Estimates from a network trained on simulations for possibly hypothetical materials (not first-principles results).

With ML-HSE06, we obtain for Ga1 In1 Li2 S2 Te2 (P1) an estimated bandgap energy of 2.73 eV.
Calculations on Co2AsP (C2/m) with ML-HSE06 yield an estimated bandgap energy of 0.00 eV.
With ML-HSE06, we obtain for Ba2 Cr2 Cs1 F11 (P4̄2m) an estimated bandgap energy of 5.87 eV.
With ML-HSE06, we obtain for O72 Te1 W5 Y36 (P1̄) an estimated bandgap energy of 4.44 eV.
With ML-HSE06, we obtain for Ag1 Ga1 Ge1 (Cm) an estimated bandgap energy of 0.00 eV.
With ML-G0W0 with spin-orbit coupling, we obtain for Lu1 O19 Ta7 (P6̄c2) an estimated bandgap energy of 5.04 eV.
With ML-HSE06, we obtain for Ca1 Cl6 Tc1 (R3̄) an estimated bandgap energy of 3.06 eV.
Calculations on Cs2 Mo1 Nb1 S2 (R3) with ML-HSE06+D3 yield an estimated bandgap energy of 0.36 eV.
With ML-HSE06, we obtain for Hg1 Lu1 Se3 Sn1 Te3 (P2/m) an estimated bandgap energy of 0.00 eV.
With ML-HSE06, we obtain for F12 K1 Na4 Sn3 (Im3̄) an estimated bandgap energy of 0.00 eV.
With ML-HSEsol, we obtain for HeB12Au7 (R-3m) an estimated bandgap energy of 0.00 eV.
With ML-HSE06, we obtain for Cl6 Cs2 Ir1 K1 (Fm3̄m) an estimated bandgap energy of 3.55 eV.
With ML-G0W0 with spin-orbit coupling, we obtain for Cu1 Li2 O4 Ti1 (I4̄m2) an estimated bandgap energy of 2.07 eV.
Calculations on Mg1 Na2 Se4 Sn1 (P2/m) with ML-HSE06 yield an estimated bandgap energy of 0.81 eV.
Calculations on AgLa(WO4)2 (P21) with ML-HSE06 yield an estimated bandgap energy of 3.85 eV.
With ML-HSE06, we obtain for K2Ba2GaGe2 (Cmcm) an estimated bandgap energy of 0.00 eV.
With ML-G0W0 with spin-orbit coupling, we obtain for In2 S2 Se2 Zn1 (C2) an estimated bandgap energy of 2.40 eV.
With ML-HSE06, we obtain for Ag1 Al1 Mg2 Te4 (I4̄2m) an estimated bandgap energy of 2.69 eV.
Calculations on Ba1 F12 Mn2 Sr1 (Cc) with ML-HSE06 yield an estimated bandgap energy of 4.87 eV.
With an ML model of an optimally tuned hybrid with spin-orbit coupling, we obtain for mercury thioindate thiospinel an estimated bandgap energy of 1.57 eV.
Calculations on Ca4 H1 I1 P2 (R3̄m) with ML-HSE06 yield an estimated bandgap energy of 2.29 eV.
Calculations on Al1 Cs1 Ge2 O6 (Pmn2₁) with ML-HSE06 with spin-orbit coupling yield an estimated bandgap energy of 5.50 eV.
With ML-HSE06, we obtain for Co2 O6 Sr3 (I4̄) an estimated bandgap energy of 2.48 eV.
With ML-HSE06, we obtain for Cl3 H2 Tl1 (P2₁2₁2₁) an estimated bandgap energy of 5.37 eV.